Estimates for ideal, clean interfaces

{"formula": "cubic TiW(110) [bcc (110)]/tetragonal Ti5Te4(100) junction", "xc": "surrogate r²SCAN+rVV10", "work of separation per unit area [J/m2]": 1.56}
{"formula": "Mo(110) deposited on V-terminated VB2(0001)", "xc": "surrogate r²SCAN+rVV10", "remark": "this method has passed no lab check, and failed one on pairs that react", "interface separation energy [J/m2]": 6.13}
{"formula": "cubic Nb3Te(110)/cubic NdN(100) junction", "xc": "surrogate r²SCAN+rVV10", "remark": "this method failed a lab check: work of separation", "work of separation per unit area [J/m2]": 2.49}
{"formula": "cubic Cr3Si(110)/cubic Nb(110) junction", "xc": "surrogate r²SCAN+rVV10", "work of separation per unit area [J/m2]": 5.35}
{"formula": "cubic Cu(100)/orthorhombic SrBi2Ta2O9(100) junction", "xc": "surrogate r²SCAN+rVV10", "remark": "this method failed a lab check: work of separation", "work of separation per unit area [J/m2]": 1.27}
{"formula": "hexagonal TiSe(10-10)/cubic Au(111) junction", "xc": "surrogate r²SCAN+rVV10", "work of separation per unit area [J/m2]": 1.19}
{"formula": "C2/m Hf2Te(001) on Fd-3m LuIr2(100)", "xc": "surrogate r²SCAN+rVV10", "work of separation per unit area [J/m2]": 2.4}
{"formula": "orthorhombic Cu3Al(001)/hexagonal MoP(10-11) junction", "xc": "surrogate r²SCAN+rVV10", "work of separation per unit area [J/m2]": 3.63}